compound  symmetry  case  method  remark  result
Ni9Pt7 (13-41) surface  No. 166  -  ML-r2SCAN+rVV10  -  E_surf 2.28 J m-2
interface of AlAs with ZnxCd1−xSe (x = 0.75) (substrate: GaAs0.8125Sb0.1875(001))  -  -  ML-HSE06+SOC  this method failed a lab check  Ec(Zn0.75Cd0.25Se) - Ec(AlAs) -0.40 eV
Cu3Ta on amorphous HfO2  -  -  ML-r2SCAN  a learned potential made the glass; this method failed a lab check  effective work function 3.92 eV
Mn3RhSi  P1  (011) surface  ML-r2SCAN  -  E_surf 1.72 J m-2
Sr3La3Ga3Cu2Ag3  C2/m  -  ML-r2SCAN  -  predicted band gap 0.00 eV
KIn3BSF11 (110) surface  No. 57  -  ML-r2SCAN+rVV10  -  ionization potential (IP) 7.05 eV
monoclinic Gd3BiO3(100) with a cubic C(100) overlayer, fit 2  -  -  ML-r2SCAN+rVV10 with HSE06 band edges  4f levels left out  Ev(C) - Ev(Gd3BiO3) -1.82 eV
CsSc2CuY4O16  No. 1  -  ML-HSE06  -  predicted band gap 2.48 eV